At the ML-r2SCAN with hybrid band edges level, amorphous Nb0.9Zr0.1O2.45 on Si (remark: a learned potential made the glass; this method failed a lab check) shows a CBO (Nb0.9Zr0.1O2.45 minus Si) of 0.22 eV.

At the ML-r2SCAN with hybrid band edges level, amorphous B0.6Hf0.4O1.7 in contact with 4H-SiC (remark: a learned potential made the glass; this method failed a lab check) shows a CBO (B0.6Hf0.4O1.7 minus 4H-SiC) of 1.82 eV.

According to ML-r2SCAN with hybrid band edges, amorphous Ta0.6Nd0.4O2.1 in contact with 1L WSe2 (remark: a learned potential made the glass; this method failed a lab check; 4f levels left out) has a CBO (Ta0.6Nd0.4O2.1 minus WSe2) of 1.40 eV.

According to ML-r2SCAN with hybrid band edges, amorphous Zn0.8Hf0.2O1.2 in contact with GaAs (remark: a learned potential made the glass; this method failed a lab check) has a CBO (Zn0.8Hf0.2O1.2 minus GaAs) of 0.10 eV.

At the ML-r2SCAN with hybrid band edges level, amorphous Ti0.8Zr0.2O2 on InAs (remark: a learned potential made the glass; this method failed a lab check) shows a CBO (Ti0.8Zr0.2O2 minus InAs) of 2.05 eV.

At the ML-r2SCAN with hybrid band edges level, amorphous AlGaO3 in contact with SiGe3 (remark: a learned potential made the glass; this method failed a lab check) shows a CBO (AlGaO3 minus SiGe3) of 0.95 eV.

At the ML-r2SCAN with hybrid band edges level, amorphous Ge0.7Zr0.3O2 on GaP (remark: a learned potential made the glass; this method failed a lab check) shows a CBO (Ge0.7Zr0.3O2 minus GaP) of 0.85 eV.

According to ML-r2SCAN with hybrid band edges, amorphous Sc0.9Zr0.1O1.55 in contact with SiGe3 (remark: a learned potential made the glass; this method failed a lab check) has a CBO (Sc0.9Zr0.1O1.55 minus SiGe3) of 2.26 eV.

According to ML-r2SCAN with hybrid band edges, amorphous P0.8B0.2O2.3 in contact with GaN (remark: a learned potential made the glass; this method failed a lab check) has a CBO (P0.8B0.2O2.3 minus GaN) of 4.89 eV.

According to ML-r2SCAN with hybrid band edges, amorphous TaN0.45S1.82 in contact with 4H-SiC (remark: a learned potential made the glass; this method failed a lab check) has a CBO (Ta1S1.82N0.45 minus 4H-SiC) of 0.18 eV.

According to ML-r2SCAN with hybrid band edges, amorphous Si0.9Al0.1O1.95 in contact with 1L WSe2 (remark: a learned potential made the glass; this method failed a lab check) has a CBO (Si0.9Al0.1O1.95 minus WSe2) of 2.22 eV.

According to ML-r2SCAN with hybrid band edges, amorphous CaGeO3 on GaN (remark: a learned potential made the glass; this method failed a lab check) has a CBO (CaGeO3 minus GaN) of 1.27 eV.

According to ML-r2SCAN with hybrid band edges, amorphous Ba0.8Zr0.2O1.2 in contact with 4H-SiC (remark: a learned potential made the glass; this method failed a lab check) has a CBO (Ba0.8Zr0.2O1.2 minus 4H-SiC) of -0.23 eV.

At the ML-r2SCAN with hybrid band edges level, amorphous Al0.6Si0.4O0.38N0.88 in contact with Ga2AsP (remark: a learned potential made the glass; this method failed a lab check) shows a CBO (Al0.6Si0.4O0.38N0.88 minus Ga2AsP) of 1.62 eV.

According to ML-r2SCAN with hybrid band edges, amorphous Ti0.8La0.2O1.9 in contact with InP (remark: a learned potential made the glass; this method failed a lab check) has a CBO (Ti0.8La0.2O1.9 minus InP) of 1.48 eV.

According to ML-r2SCAN with hybrid band edges, amorphous B0.8Ti0.2O1.16N0.29 in contact with GaN (remark: a learned potential made the glass; this method failed a lab check) has a CBO (B0.8Ti0.2O1.16N0.29 minus GaN) of 2.24 eV.

At the ML-r2SCAN with hybrid band edges level, amorphous B2Ca2O5 in contact with InAs (remark: a learned potential made the glass; this method failed a lab check) shows a CBO (B2Ca2O5 minus InAs) of 4.12 eV.

At the ML-r2SCAN with hybrid band edges level, amorphous Si0.7Al0.3O1.85 on InAs (remark: a learned potential made the glass; this method failed a lab check) shows a CBO (Si0.7Al0.3O1.85 minus InAs) of 4.96 eV.

At the ML-r2SCAN with hybrid band edges level, amorphous SnSrO3 in contact with InGaAs2 (remark: a learned potential made the glass; this method failed a lab check) shows a CBO (SnSrO3 minus InGaAs2) of 0.86 eV.

At the ML-r2SCAN with hybrid band edges level, amorphous NbTaO5 in contact with 1L MoTe2 (remark: a learned potential made the glass; this method failed a lab check) shows a CBO (NbTaO5 minus MoTe2) of -0.03 eV.

According to ML-r2SCAN with hybrid band edges, amorphous TaN0.45O1.82 in contact with GaAs (remark: a learned potential made the glass; this method failed a lab check) has a CBO (Ta1O1.82N0.45 minus GaAs) of 0.81 eV.

At the ML-r2SCAN with hybrid band edges level, amorphous Nd0.9Ta0.1O1.6 in contact with 1L MoSe2 (remark: a learned potential made the glass; this method failed a lab check; 4f levels left out) shows a CBO (Nd0.9Ta0.1O1.6 minus MoSe2) of 3.14 eV.

According to ML-r2SCAN with hybrid band edges, amorphous Zr0.1Hf0.9O2 in contact with InAs (remark: a learned potential made the glass; this method failed a lab check) has a CBO (Hf0.9Zr0.1O2 minus InAs) of 3.34 eV.

At the ML-r2SCAN with hybrid band edges level, amorphous Si0.5Ta0.5O1.93N0.21 on Si (remark: a learned potential made the glass; this method failed a lab check) shows a CBO (Si0.5Ta0.5O1.93N0.21 minus Si) of 0.91 eV.

According to ML-r2SCAN with hybrid band edges, amorphous Ti0.8P0.2O2.1 on monolayer WSe2 (remark: a learned potential made the glass; this method failed a lab check) has a CBO (Ti0.8P0.2O2.1 minus WSe2) of -0.24 eV.

According to ML-r2SCAN with hybrid band edges, amorphous Zr0.8Hf0.2O1.45N0.36 in contact with SiGe (remark: a learned potential made the glass; this method failed a lab check) has a CBO (Zr0.8Hf0.2O1.45N0.36 minus SiGe) of 1.16 eV.

At the ML-r2SCAN with hybrid band edges level, amorphous Dy0.8B0.2O1.8N0.2 in contact with GaN (remark: a learned potential made the glass; this method failed a lab check; 4f levels left out) shows a CBO (Dy0.8B0.2O1.8N0.2 minus GaN) of 1.87 eV.

According to ML-r2SCAN with hybrid band edges, amorphous Al0.7Sr0.3O1.35 in contact with 1L WSe2 (remark: a learned potential made the glass; this method failed a lab check) has a CBO (Al0.7Sr0.3O1.35 minus WSe2) of 2.40 eV.

According to ML-r2SCAN with hybrid band edges, amorphous V2Te5 in contact with Si (remark: a learned potential made the glass; this method failed a lab check) has a CBO (V2Te5 minus Si) of 1.00 eV.

At the ML-r2SCAN with hybrid band edges level, amorphous Y0.5Si0.5O1.07P0.46 in contact with Ga2AsP (remark: a learned potential made the glass; this method failed a lab check) shows a CBO (Y0.5Si0.5O1.07P0.46 minus Ga2AsP) of 1.58 eV.

According to ML-r2SCAN with hybrid band edges, amorphous Hf0.7Ti0.3O1.45N0.36 in contact with 4H-SiC (remark: a learned potential made the glass; this method failed a lab check) has a CBO (Hf0.7Ti0.3O1.45N0.36 minus 4H-SiC) of -0.20 eV.

According to ML-r2SCAN with hybrid band edges, amorphous B0.8Sc0.2O1.5 in contact with 1L WS2 (remark: a learned potential made the glass; this method failed a lab check) has a CBO (B0.8Sc0.2O1.5 minus WS2) of 2.75 eV.